Compound, Space group, Method, Polaron binding energy for electrons [meV]
Na2InAlSeS3, Pc, ML-r2SCAN, 46
ordered Bi2Se0.5S2.5, "P4212, #90", ML-r2SCAN, 21
Ca2TmNbO6, "Imm2, #44", ML-r2SCAN, 304
Ca3In2WO9, "Immm, #71", ML-r2SCAN, 271
Nb3Cu6Ge2Bi2Se11, "I-43m, #217", ML-r2SCAN, 9
Sr2AuInO4, "P4/mmm, #123", ML-r2SCAN, 83
Sr2CaP2, "Cmc21, #36", ML-r2SCAN+rVV10 and r2SCAN, 41
SSe, "P1, #1", ML-r2SCAN+rVV10 and r2SCAN, 0